Estimates for ideal, clean interfaces

Fd-3m Co3O4(100) on P4/nmm SrHCl(001) by ML-estimated r²SCAN+rVV10 -> work of separation per unit area 1.1 J/m²
I4/mcm TiSb2(112) on P42/mnm MgF2(101) by ML-estimated r²SCAN+rVV10 (remark: this method failed a lab check: work of separation) -> work of separation per unit area 0.6 J/m²
Pm-3m TiRe(111) deposited on Fm-3m TiN(100) by ML-estimated r²SCAN+rVV10 -> work of separation per unit area 3.1 J/m²
Pm-3m VIr3(111) deposited on Pm-3m TbHg(111) by ML-estimated r²SCAN+rVV10 -> work of separation per unit area 3.7 J/m²